Machine-learning estimates, not calculations

We ran ML-HSE06 on In on Hf's site next to Se on O's site in monoclinic HfO2 (remark: shallow levels aren't counted) and found that its location of ε(+5/+3) above the valence band edge is 0.94 eV.

We ran ML-estimated HSE06 on interstitial C adjacent to Si at a site normally held by C in C (Fd-3m) and found that its defect-pair binding energy for Si_C(0) + C_i(+1) → Si_C–C_i(+1) is 1.29 eV.

When a single Cd atom replacing B next to the Mg_B substitutional defect in bulk hexagonal BN is calculated with ML-estimated HSE06 (remark: shallow levels aren't counted), the position of the +2/+1 level above the VBM is 0.07 eV.

We ran surrogate HSE06 on Lu on Al's site next to Y on Al's site in wurtzite AlN and found that its energy gain upon Lu_Al(0) + Y_Al(0) → Lu_Al–Y_Al(0) is -0.11 eV.

We ran estimated HSE06 on a nearest-neighbor pair of interstitial F and a S_O substitution in corundum (Al2O3) and found that its binding energy (positive if they attract) (Fermi level at the conduction band's bottom) is 0.43 eV.

When La on the Ga sublattice adjacent to Sc occupying one Ga site in wurtzite GaN is calculated with estimated HSE06, the reaction energy gain for La_Ga(+1) + Sc_Ga(0) → La_Ga–Sc_Ga(+1) is 0.08 eV.

When the Zn_Si substitutional defect immediately neighbouring Ge on the Si sublattice in α-quartz SiO2 is calculated with estimated HSE06, the binding energy (Fermi level at mid-gap) is 0.06 eV.

We ran surrogate HSE06 on an interstitial C atom adjacent to Nb at a site normally held by Ga in β-Ga2O3 (remark: shallow levels aren't counted) and found that its thermodynamic charge transition level (+3/+2) from the valence band is 1.95 eV.

When a nearest-neighbor pair of magnesium in place of one carbon atom and an Au_C substitution in 3C-SiC is calculated with ML-HSE06 (remark: shallow levels aren't counted), the transition level for +3/+2 relative to the VBM is 0.05 eV.

We ran estimated HSE06 on the As_Zr-N_i complex in monoclinic ZrO2 (remark: shallow levels aren't counted) and found that its ε(+4/+3) − E_V is 1.15 eV.

We ran ML-predicted HSE06 on the nearest-neighbour pair of an interstitial H atom and S substituting for O in anatase TiO2 (I41/amd) (remark: shallow levels aren't counted) and found that its +5/+3 charge-state transition energy above the VBM is 1.94 eV.

We ran ML-predicted HSE06 on a nearest-neighbor pair of substitutional Zr on the In sublattice and C substituting for In in bixbyite In2O3 (Ia-3) and found that its fixed-charge binding energy (q = +3) is -0.1 eV.